{"compound": "MgPbSi2O6", "space_group": "C2/c, monoclinic", "system": "neutral O monovacancy (VO)", "method": "ML-r2SCAN+U", "vacancy-induced Δμ_tot [Bohr magnetons]": 0.002}
{"compound": "IrSiAs", "space_group": "Pmn21, orthorhombic", "system": "neutral Si monovacancy (VSi)", "method": "ML-r2SCAN+rVV10", "vacancy-induced Δμ_tot [Bohr magnetons]": -0.001}
{"compound": "Zr6YGe", "space_group": "Pm-3, cubic", "system": "neutral Zr monovacancy (VZr)", "method": "ML-r2SCAN", "vacancy-induced Δμ_tot [Bohr magnetons]": 0.008}
{"compound": "Os3Te2", "space_group": "R32, rhombohedral", "system": "neutral Te monovacancy (VTe)", "method": "ML-r2SCAN", "vacancy-induced Δμ_tot [Bohr magnetons]": -0.003}
{"compound": "AgInTe2", "space_group": "I-42d", "system": "neutral Te vacancy", "method": "ML-r2SCAN+rVV10", "vacancy-induced Δμ_tot [Bohr magnetons]": 0.001}
{"compound": "FeNi4Be4", "space_group": "P31m, trigonal", "system": "neutral Ni monovacancy (VNi)", "method": "ML-r2SCAN", "vacancy-induced Δμ_tot [Bohr magnetons]": 0.065}
{"compound": "Pr12Ni6Cd", "space_group": "P4/mbm, tetragonal", "system": "neutral Pr monovacancy (VPr)", "method": "ML-r2SCAN+rVV10", "remark": "4f moments left out", "vacancy-induced Δμ_tot [Bohr magnetons]": 0.002}
{"compound": "MnNiAl2", "space_group": "P4/mmm", "system": "neutral Mn vacancy", "method": "ML-r2SCAN", "vacancy-induced Δμ_tot [Bohr magnetons]": -2.859}
{"compound": "AgInS2", "space_group": "I-42d", "system": "neutral Ag vacancy", "method": "ML-r2SCAN+rVV10", "vacancy-induced Δμ_tot [Bohr magnetons]": -0.003}
{"compound": "AgAlSe2", "space_group": "I-42d, tetragonal", "system": "neutral Se monovacancy (VSe)", "method": "ML-r2SCAN", "vacancy-induced Δμ_tot [Bohr magnetons]": 0.000}
{"compound": "CdTe", "space_group": "P63mc, hexagonal", "system": "neutral Te monovacancy (VTe)", "method": "ML-r2SCAN+rVV10", "vacancy-induced Δμ_tot [Bohr magnetons]": 0.001}
{"compound": "Sr2IrAsO6", "space_group": "C2/m, monoclinic", "system": "neutral O monovacancy (VO)", "method": "ML-r2SCAN", "vacancy-induced Δμ_tot [Bohr magnetons]": 0.006}
{"compound": "Sn3ScSe6", "space_group": "P21/m, monoclinic", "system": "neutral Se monovacancy (VSe)", "method": "ML-r2SCAN+rVV10", "vacancy-induced Δμ_tot [Bohr magnetons]": -0.002}
{"compound": "Cs11La13N2Se3O20", "space_group": "P1", "system": "neutral La vacancy", "method": "ML-r2SCAN", "vacancy-induced Δμ_tot [Bohr magnetons]": 1.078}
{"compound": "Li3Ba2TaN4", "space_group": "C2/c, monoclinic", "system": "neutral N monovacancy (VN)", "method": "ML-r2SCANh", "vacancy-induced Δμ_tot [Bohr magnetons]": 0.985}
{"compound": "RbBa3Np6O19", "space_group": "R3, rhombohedral", "system": "neutral Rb monovacancy (VRb)", "method": "ML-r2SCAN", "vacancy-induced Δμ_tot [Bohr magnetons]": -0.461}
{"compound": "CaMgS2", "space_group": "Pmmn, orthorhombic", "system": "neutral S monovacancy (VS)", "method": "ML-r2SCAN+D4", "vacancy-induced Δμ_tot [Bohr magnetons]": 0.000}
{"compound": "Rb2Hg3Te4", "space_group": "Pbcn, orthorhombic", "system": "neutral Te monovacancy (VTe)", "method": "ML-r2SCAN+rVV10", "vacancy-induced Δμ_tot [Bohr magnetons]": -0.004}
{"compound": "Na2PbS2", "space_group": "P-3m1, trigonal", "system": "neutral Pb monovacancy (VPb)", "method": "ML-r2SCAN+rVV10", "vacancy-induced Δμ_tot [Bohr magnetons]": 0.002}
{"compound": "Hf3PbO8", "space_group": "Immm, orthorhombic", "system": "neutral O monovacancy (VO)", "method": "ML-r2SCAN", "vacancy-induced Δμ_tot [Bohr magnetons]": -0.002}
{"compound": "Ca4FeTe", "space_group": "P21/m, monoclinic", "system": "neutral Fe monovacancy (VFe)", "method": "ML-r2SCAN", "vacancy-induced Δμ_tot [Bohr magnetons]": 1.587}
{"compound": "ScTa2S6", "space_group": "C2/m, monoclinic", "system": "neutral Sc monovacancy (VSc)", "method": "ML-r2SCAN+rVV10", "vacancy-induced Δμ_tot [Bohr magnetons]": -0.002}
{"compound": "Pt3In2", "space_group": "Pnma, orthorhombic", "system": "neutral In monovacancy (VIn)", "method": "ML-r2SCAN", "vacancy-induced Δμ_tot [Bohr magnetons]": 0.000}
{"compound": "HfTaV2C5", "space_group": "P212121, orthorhombic", "system": "neutral C monovacancy (v_C)", "method": "ML-r2SCAN", "vacancy-induced Δμ_tot [Bohr magnetons]": 0.007}
{"compound": "Mg3Au2Mn2", "space_group": "Cmmm, orthorhombic", "system": "neutral Mn monovacancy (VMn)", "method": "ML-r2SCAN", "vacancy-induced Δμ_tot [Bohr magnetons]": 3.832}
{"compound": "K2BVTe4", "space_group": "Fddd, orthorhombic", "system": "neutral B monovacancy (v_B)", "method": "ML-r2SCAN+rVV10", "vacancy-induced Δμ_tot [Bohr magnetons]": 0.685}
{"compound": "CuGeAsS", "space_group": "R3m, rhombohedral", "system": "neutral S monovacancy (VS)", "method": "ML-r2SCAN", "vacancy-induced Δμ_tot [Bohr magnetons]": 0.000}
{"compound": "Fe2V2O7", "space_group": "C2/c, monoclinic", "system": "neutral O monovacancy (v_O)", "method": "ML-r2SCAN", "vacancy-induced Δμ_tot [Bohr magnetons]": 1.307}
{"compound": "Fe2Pd6Ca", "space_group": "Fmmm, orthorhombic", "system": "neutral Fe monovacancy (VFe)", "method": "ML-r2SCAN", "vacancy-induced Δμ_tot [Bohr magnetons]": -3.249}
{"compound": "Cu5Pb2Fe5O12", "space_group": "C2", "system": "neutral O vacancy", "method": "ML-r2SCAN+U", "vacancy-induced Δμ_tot [Bohr magnetons]": -0.004}
{"compound": "Rb2Cu2RaTe4", "space_group": "Fmm2, orthorhombic", "system": "neutral Cu monovacancy (VCu)", "method": "ML-r2SCAN", "vacancy-induced Δμ_tot [Bohr magnetons]": 0.003}
{"compound": "Tb18Zn3BiPt2Se15", "space_group": "Cmcm", "system": "neutral Se vacancy", "method": "ML-r2SCAN+rVV10", "remark": "4f moments left out", "vacancy-induced Δμ_tot [Bohr magnetons]": 0.001}